Estimates, from a fitted model

ML-estimated Debye temperature [K]:
Hf2 N1 Y1, 313
Sr3Mg3Se7, 258
NdPd2Sn, 195
Nb0.1Cr0.9, 558
CuIr2Te3.92S0.08, 160
Pb0.57Bi0.43, 105
Pd1 Sb1 Tb1, 263
V0.35Ta0.65, 258
Cu1 Sb1 Tm1, 284
Cu2 Eu1 S2 Se2 Sn1, 223
Al10 La16 Pt3, 204
La3 Pd4 Sn13 (Pm-3n, cubic), 218
Ba1 Cu2 O2 S2 Sn1, 285
Fe1 Sb1 Te3 (P-1, triclinic), 169
Ca1 Cr1 Fe4 P4, 466
LaSr0.59Ba0.41NiO4, 373
FePH9C2, 351
C1 Na1 O1 S1, 267
Mn1 N3 Nb1 Ti1 (Fm-3m, cubic), 620
Al1 P1 Pd5 (P4/mmm, tetragonal), 342
YbOs2, 228
Fe2 Tm1 Zn1, 299
Cd1 Ge1 K2 S4, 226
Ba1 P4 Si2, 336
Ga1 Ti1, 452
B2 Ca1 Ge2 S8, 315
Al2 Ca3 Mg6 Sb8, 267
HoInBi, 169
GdRh0.27Ir0.73Ge, 270
SrPdBi2, 175
Au2 Fe1, 211
Ba10Hf9Bi6Sb6, 174